Estimates, from a fitted model

<!-- Sm3S3ClO8 ML-estimated band gap E_g: 5.55 eV -->